Machine-learning estimates, not calculations

We ran estimated HSE06 on substitutional S on the C sublattice beside a La_Si substitution in 4H-SiC and found that its charge-conserving binding energy for La_Si(0) + S_C(+2) → La_Si–S_C(+2) is 0.77 eV.
We ran ML-HSE06 on Ti at a Hf site paired with a N_i interstitial in HfZrO4 in Pc (an ordered alloy) and found that its binding energy of the neutral pair is 0.36 eV.
When C on O's site next to Ca on In's site in bixbyite In2O3 is calculated with ML-HSE06, the energy released by the reaction C_O(+4) + Ca_In(-1) → C_O–Ca_In(+3) is 1.85 eV.
We ran surrogate HSE06 on Ge at a site normally held by Si with the Mn interstitial as its nearest neighbour in diamond cubic Si and found that its binding energy (positive if they attract) (Fermi level at mid-gap) is 0.05 eV.